Hf–Al–Y–La–O glass (15.5 at.% Hf, 8.9 at.% Al, 7.4 at.% Y, 5.2 at.% La and 63.1 at.% O) was studied in ML-r2SCAN+rVV10 (remark: a learned potential made the glass), where its elastic modulus (E) equals 125 GPa.
Within ML-r2SCAN+rVV10, SiBN:H glass (22 at.% Si, 58 at.% B, 7 at.% N and 13 at.% H, density 2.363 g/cm³) (remark: a learned potential made the glass) is found to have an elastic modulus (E) of 198 GPa.
In–Zn–Ge–Sn–O glass (22.6 at.% In, 11.9 at.% Zn, 4.9 at.% Ge, 1.6 at.% Sn and 58.9 at.% O) was studied in ML-r2SCAN+rVV10 (remark: a learned potential made the glass), where its elastic modulus (E) equals 101 GPa.
CoSiTe glass (atomic ratio Co:Si:Te = 37:46:17) was studied in ML-r2SCAN+rVV10 (remark: a learned potential made the glass), where its elastic modulus (E) equals 94 GPa.
amorphous Ge41Si5S27Se27 was studied in ML-r2SCAN+rVV10 (remark: a learned potential made the glass), where its elastic modulus (E) equals 28.1 GPa.
Sn–In–O glass (29.6 at.% Sn, 4.4 at.% In and 65.9 at.% O) was studied in ML-r2SCAN+rVV10 (remark: a learned potential made the glass), where its elastic modulus (E) equals 127 GPa.
amorphous S16As11Te64Se9 was studied in ML-r2SCAN+rVV10 (remark: a learned potential made the glass), where its elastic modulus (E) equals 18.1 GPa.
SnSeS glass (atomic ratio Sn:Se:S = 17:37:46) was studied in ML-r2SCAN+rVV10 (remark: a learned potential made the glass), where its elastic modulus (E) equals 15.0 GPa.
B–Si–O–N glass (21.3 at.% B, 18.9 at.% Si, 39.4 at.% O and 20.3 at.% N) was studied in ML-r2SCAN+rVV10 (remark: a learned potential made the glass), where its elastic modulus (E) equals 77 GPa.
In–Ge–Si–O glass (16.2 at.% In, 14.4 at.% Ge, 5.4 at.% Si and 64 at.% O) was studied in ML-r2SCAN+rVV10 (remark: a learned potential made the glass), where its elastic modulus (E) equals 84 GPa.
SbSeS glass (atomic ratio Sb:Se:S = 64:10:26) was studied in ML-r2SCAN+rVV10 (remark: a learned potential made the glass), where its elastic modulus (E) equals 25.8 GPa.
amorphous Se92Ti8 oxynitride with 66% N was studied in ML-r2SCAN+rVV10 (remark: a learned potential made the glass), where its elastic modulus (E) equals 34.2 GPa.
Si–Al–O–N glass (25 at.% Si, 12.3 at.% Al, 50.7 at.% O and 11.9 at.% N) was studied in ML-r2SCAN+rVV10 (remark: a learned potential made the glass), where its elastic modulus (E) equals 115 GPa.
In–Sn–Zn–Zr–O glass (18.6 at.% In, 9.3 at.% Sn, 7 at.% Zn, 3.9 at.% Zr and 61.2 at.% O) was studied in ML-r2SCAN+rVV10 (remark: a learned potential made the glass), where its elastic modulus (E) equals 113 GPa.
Within ML-r2SCAN+rVV10, GeSiTe glass (atomic ratio Ge:Si:Te = 8:26:66) (remark: a learned potential made the glass) is found to have an elastic modulus (E) of 17.5 GPa.
amorphous In49Fe37Zn14 oxide was studied in ML-r2SCAN+rVV10 (remark: a learned potential made the glass), where its elastic modulus (E) equals 104 GPa.
Within ML-r2SCAN+rVV10, Hf–Si–Sr–O glass (24.1 at.% Hf, 5.9 at.% Si, 4.9 at.% Sr and 65 at.% O) (remark: a learned potential made the glass) is found to have an elastic modulus (E) of 113 GPa.
Within ML-r2SCAN+rVV10, Hf–Al–Y–O–N glass (21.9 at.% Hf, 8.8 at.% Al, 7.7 at.% Y, 48.1 at.% O and 13.6 at.% N) (remark: a learned potential made the glass) is found to have an elastic modulus (E) of 146 GPa.
non-crystalline CoHfP (atomic ratio Co:Hf:P = 83:9:8) was studied in ML-r2SCAN (remark: a learned potential made the glass; the modulus is about 15% above a fully relaxed glass's), where its elastic modulus (E) equals 155 GPa.
Within ML-r2SCAN+rVV10, amorphous Si58Fe39Zr3 oxide (remark: a learned potential made the glass) is found to have an elastic modulus (E) of 64 GPa.
Within ML-r2SCAN+rVV10, Al–P–Si–B–O glass (20.2 at.% Al, 6.9 at.% P, 5.8 at.% Si, 3.2 at.% B and 63.9 at.% O) (remark: a learned potential made the glass) is found to have an elastic modulus (E) of 88 GPa.
Within ML-r2SCAN+rVV10, amorphous Hf77Al23 oxynitride with 35% N (remark: a learned potential made the glass) is found to have an elastic modulus (E) of 166 GPa.
Within ML-r2SCAN+rVV10, SiSeS glass (atomic ratio Si:Se:S = 19:72:9) (remark: a learned potential made the glass) is found to have an elastic modulus (E) of 11.4 GPa.
Within ML-r2SCAN+rVV10, amorphous Zn63Ga16In15Sn6 oxide (remark: a learned potential made the glass) is found to have an elastic modulus (E) of 101 GPa.
Co–Fe–Te glass (75 at.% Co, 13 at.% Fe and 12 at.% Te) was studied in ML-r2SCAN (remark: a learned potential made the glass; the modulus is about 15% above a fully relaxed glass's), where its elastic modulus (E) equals 115 GPa.
amorphous In38Si36Zn17Zr9 oxide was studied in ML-r2SCAN+rVV10 (remark: a learned potential made the glass), where its elastic modulus (E) equals 92 GPa.
Within ML-r2SCAN+rVV10, GaGeTe glass (atomic ratio Ga:Ge:Te = 32:33:35) (remark: a learned potential made the glass) is found to have an elastic modulus (E) of 48.2 GPa.
Within ML-r2SCAN+rVV10, MgNH glass (atomic ratio Mg:N:H = 39:19:42, density 2.060 g/cm³) (remark: a learned potential made the glass) is found to have an elastic modulus (E) of 87 GPa.
Within ML-r2SCAN+rVV10, amorphous Mo68Y18Hf14 oxide (remark: a learned potential made the glass) is found to have an elastic modulus (E) of 56 GPa.
Within ML-r2SCAN+rVV10, Ta–Mg–Bi–O glass (17.4 at.% Ta, 9.1 at.% Mg, 8.4 at.% Bi and 65.2 at.% O) (remark: a learned potential made the glass) is found to have an elastic modulus (E) of 86 GPa.
Within ML-r2SCAN+rVV10, Hf–Zr–La–Sc–O glass (13.6 at.% Hf, 11.9 at.% Zr, 5.6 at.% La, 3.8 at.% Sc and 65.1 at.% O) (remark: a learned potential made the glass) is found to have an elastic modulus (E) of 129 GPa.
Within ML-r2SCAN+rVV10, Ta–Al–Ti–O glass (17.1 at.% Ta, 11 at.% Al, 4.2 at.% Ti and 67.7 at.% O) (remark: a learned potential made the glass) is found to have an elastic modulus (E) of 106 GPa.